Machine-learning estimates, not calculations

ML-predicted r2SCAN+rVV10 predicts that TmAu(111) on a HfSe2(0001) substrate (remark: this method failed a lab check: work of separation) has a W_sep of 1.39 J/m^2. ML-predicted r2SCAN+rVV10 predicts that Ta2Te3(20-1) on a Nb3Au(110) substrate has a W_sep of 1.72 J/m^2. ML-predicted r2SCAN+rVV10 gives Zr2Ni(110) on a BaCO3(100) substrate (remark: this method failed a lab check: work of separation) a W_sep of 1.26 J/m^2. ML-predicted r2SCAN+rVV10 gives P42/nmc HfO2(001) on P-31m CdAs2O6(10-12) a W_sep of 1.15 J/m^2.